{"formula": "junction between In0.375Ga0.625As0.3125Sb0.6875 and Hg0.1875Mg0.8125Se0.875Te0.125, strained to In0.25Al0.75Sb (001)", "xc": "ML-HSE06 + SOC", "remark": "this method failed a lab check", "valence band offset ΔEv (positive if lower in Hg0.1875Mg0.8125Se0.875Te0.125) [eV]": 1.43}
{"formula": "iron nickel zirconium oxide FeNiZrO4", "sg": "P21/c, #14", "xc": "ML-HSE", "shear modulus μ [GPa]": 62}
{"formula": "CaNiGe", "sg": "P213", "xc": "ML-r²SCAN", "plasma frequency [eV]": 2.70}
{"formula": "amorphous SiO2/HfO2 stack with an oxide layer whose cations are 75% dysprosium and 25% boron", "xc": "ML-r²SCAN", "remark": "a learned potential made the glass; this method failed a lab check; the HfO2 is largely crystalline", "gate threshold voltage shift [V]": -0.310}
{"formula": "Hf16.6Si14.5Sr3.4O65.5 glass", "xc": "ML-r²SCAN with HSE06's shift", "remark": "a learned potential made the glass; this method failed a lab check", "estimated Tauc gap [eV]": 5.96}
{"formula": "HfPd6Pt intermetallic", "sg": "P4/mmm, #123", "xc": "ML-r²SCAN", "resistivity ρ at 300 K [μΩ-cm]": 15.8}
{"formula": "ZrBe intermetallic", "sg": "Cmcm, #63", "case": "Be–Zr antisite pair, charge: 0", "xc": "ML-r²SCAN", "defect formation energy E_form of a closely spaced antisite pair [eV]": 3.30}
{"formula": "K2Al2Sb2O7", "sg": "P-3m1", "case": "(0001) surface", "xc": "ML-r²SCAN", "surface energy per unit area [J m⁻²]": 0.39}
{"formula": "barium gallium selenide BaGa4Se7", "sg": "Pc, #7", "xc": "ML-r²SCAN+rVV10", "estimated band gap [eV]": 2.13}
{"formula": "HfZrFeRu intermetallic", "sg": "F-43m, #216", "case": "(110) facet", "xc": "ML-r²SCAN", "E_vac − EF [eV]": 4.24}
{"formula": "RuAs3O7", "sg": "C2221, #20", "xc": "ML-r²SCAN", "bulk modulus B0 [GPa]": 90}
{"formula": "BaZrO3/Sr0.5Pb0.5Zr0.75Sn0.25O3 on LaInO3(001)", "xc": "an ML model of a dielectric-dependent hybrid + SOC", "remark": "this method failed a lab check", "valence band offset ΔEv (positive if lower in Sr0.5Pb0.5Zr0.75Sn0.25O3) [eV]": -1.05}
{"formula": "LaH2/Si(111), with interfacial S", "xc": "ML-r²SCAN", "interfacial energy per unit area (γ_int) [J m⁻²]": -0.71}
{"formula": "GaInAsP", "sg": "R3m, #160", "case": "In–Ga antisite pair, charge: 0", "xc": "ML-r²SCAN", "defect formation energy E_form of a closely spaced antisite pair [eV]": -0.19}
{"formula": "TbAl3Cl12", "sg": "P3112", "xc": "ML-r²SCAN+rVV10", "mh [mₑ]": 22.8}
{"formula": "junction between Y0.5Bi0.5Sc0.75Lu0.25O3 and La0.5Y0.5ScO3, strained to K0.5Na0.5NbO3 (001)", "xc": "an ML model of a dielectric-dependent hybrid + SOC", "remark": "this method failed a lab check", "conduction band offset ΔEc (positive if lower in Y0.5Bi0.5Sc0.75Lu0.25O3) [eV]": 1.20}